amorphous Si64Sr36 oxynitride with 7% N by ML-r²SCAN (remark: a learned potential made the glass) -> estimated bandgap with tail states 3.77 eV
Cr3SnN (chromium tin nitride) in P-4m2, tetragonal, (110) surface by ML-r²SCAN -> vacuum work function 4.11 eV